Estimates for ideal, clean interfaces

Calculations on Pm-3m Ti3AlC(110) on Pm-3m Pd3Sn(100) with surrogate r²SCAN+rVV10 yield a work of separation (WoS) of 4.54 J/m².
With surrogate r²SCAN+rVV10, we obtain for monoclinic MoO₂(100) on ZnAs(001) (remark: this method failed a lab check: work of separation) a work of separation (WoS) of 0.71 J/m².
With surrogate r²SCAN+rVV10, we obtain for TaO₂(100) on KZnF₃(110) (remark: this method failed a lab check: work of separation) a work of separation (WoS) of 1.17 J/m².
Calculations on Mo₅Si₃(110) on LuNbO₄(010) with surrogate r²SCAN+rVV10 (remark: this method failed a lab check: work of separation) yield a work of separation (WoS) of 1.26 J/m².
With surrogate r²SCAN+rVV10, we obtain for Mn₂Au(110) on Zr₂N₂S(0001) (remark: this method failed a lab check: work of separation) a work of separation (WoS) of 1.79 J/m².
Calculations on AgAlO₂(101̄0) on ZnGeAs₂(101) with surrogate r²SCAN+rVV10 yield a work of separation (WoS) of 0.63 J/m².
Calculations on HfW₂(110) on Co₂MnSi(110) with surrogate r²SCAN+rVV10 yield a work of separation (WoS) of 4.51 J/m².
With surrogate r²SCAN+rVV10, we obtain for Pnnm CrB4(100) on P4/mmm FePt(100) a work of separation (WoS) of 5.25 J/m².
Calculations on Pmn21 WTe2(001) on Pnna BiTaO4(010) with surrogate r²SCAN+rVV10 (remark: this method failed a lab check: work of separation) yield a work of separation (WoS) of 0.23 J/m².
Calculations on KErTe₂(101̄4) on SnO₂(110) with surrogate r²SCAN+rVV10 yield a work of separation (WoS) of 0.91 J/m².
Calculations on P63/m Nb3S4(11-20) on Pm-3m TmIn3(100) with surrogate r²SCAN+rVV10 yield a work of separation (WoS) of 1.37 J/m².
With surrogate r²SCAN+rVV10, we obtain for ThN(100) on La₂Zr₂O₇(110) (remark: this method failed a lab check: work of separation) a work of separation (WoS) of 1.53 J/m².
Calculations on IrO₂(101) on YGe(010) with surrogate r²SCAN+rVV10 yield a work of separation (WoS) of 3.31 J/m².
Calculations on PdSb₂(110) on Mo(110) with surrogate r²SCAN+rVV10 yield a work of separation (WoS) of 3.39 J/m².
Calculations on Nb₂Se₃(101̄) on TaGe₂(101̄0) with surrogate r²SCAN+rVV10 yield a work of separation (WoS) of 1.44 J/m².
Calculations on Pnma TiB(001) on Fm-3m SrS(100) with surrogate r²SCAN+rVV10 (remark: this method failed a lab check: work of separation) yield a work of separation (WoS) of 1.26 J/m².
With surrogate r²SCAN+rVV10, we obtain for ZrRh₃(111) on Ti₃Al(0001) a work of separation (WoS) of 5.4 J/m².
With surrogate r²SCAN+rVV10, we obtain for LiGa(111) on Si(111) (remark: this method failed a lab check: work of separation) a work of separation (WoS) of 1.93 J/m².
With surrogate r²SCAN+rVV10, we obtain for Yb(111) on RbDyS₂(101̄4) (remark: this method failed a lab check: work of separation) a work of separation (WoS) of 1.21 J/m².
With surrogate r²SCAN+rVV10, we obtain for Hf₃Si₂(100) on CuAlTe₂(110) (remark: this method failed a lab check: work of separation) a work of separation (WoS) of 1.95 J/m².
Calculations on Pm-3m LaZn(110) on Immm RbO(011) with surrogate r²SCAN+rVV10 (remark: this method failed a lab check: work of separation) yield a work of separation (WoS) of 0.61 J/m².
With surrogate r²SCAN+rVV10, we obtain for LiGa(110) on NiO(100) (remark: this method failed a lab check: work of separation) a work of separation (WoS) of 0.96 J/m².
With surrogate r²SCAN+rVV10, we obtain for Tb(0001) on Al(111) a work of separation (WoS) of 2.59 J/m².
With surrogate r²SCAN+rVV10, we obtain for P6222 NbGe2(0001) on P63/mmc AuSn(10-10) a work of separation (WoS) of 1.7 J/m².
With surrogate r²SCAN+rVV10, we obtain for HfSi₂(010) on Hf₃Te₂(001) a work of separation (WoS) of 1.56 J/m².
With surrogate r²SCAN+rVV10, we obtain for Er₂O₂Se(0001) on Ho₂O₂Se(011̄1) a work of separation (WoS) of 1 J/m².
With surrogate r²SCAN+rVV10, we obtain for K₂HgO₂(001) on Pr₂O₂S(011̄1) a work of separation (WoS) of 0.56 J/m².
Calculations on IrGe₄(101̄1) on LaMg₂(100) with surrogate r²SCAN+rVV10 yield a work of separation (WoS) of 2.6 J/m².
Calculations on DyH₂(110) on Zn(0001) with surrogate r²SCAN+rVV10 yield a work of separation (WoS) of 1.4 J/m².
With surrogate r²SCAN+rVV10, we obtain for P-3m1 MgCl2(0001) on Pnnm RuAs2(001) a work of separation (WoS) of 0.36 J/m².
With surrogate r²SCAN+rVV10, we obtain for Pt₃Si(101̄) on RbLaO₂(101̄4) (remark: this method failed a lab check: work of separation) a work of separation (WoS) of 1.64 J/m².
With surrogate r²SCAN+rVV10, we obtain for Sr₂SnS₄(010) on PbBi₂S₄(001) a work of separation (WoS) of 0.49 J/m².